Surrogate-model predictions

compound & theory & remark & work of separation [J/m²] \\
\hline
cubic InAs(111)A with a C40 TaGe₂(0001) overlayer & ML-estimated r2SCAN+rVV10 & this method failed a lab check: work of separation & 1.5 \\
Ca(111)/LaPO₄(010) stack & ML-estimated r2SCAN+rVV10 & this method failed a lab check: a work of adhesion's change between two substrates & 0.8 \\
orthorhombic SrSnO₃(001) with a tetragonal AlInP₂(112) [zincblende (110)] overlayer & ML-estimated r2SCAN+rVV10 & - & 1.7 \\
MAX-phase Ti₂GaN(101̄1) with a cubic LuPd(110) overlayer & ML-estimated r2SCAN+rVV10 & - & 2.4 \\
P21/c MoO2(010) on P42/mbc SeO2(100) & ML-estimated r2SCAN+rVV10 & this method failed a lab check: work of separation & 1 \\
Pt(001)/SrVO₃(110) stack & ML-estimated r2SCAN+rVV10 & this method has passed no lab check, and failed one on pairs that react & 1.5 \\
R-3m B6As(0001) on Fm-3m HfO2(111) & ML-estimated r2SCAN+rVV10 & - & 2.2 \\
trigonal Te(101̄0) with a hexagonal Be(0001) overlayer & ML-estimated r2SCAN+rVV10 & this method failed a lab check: work of separation & 0.6 \\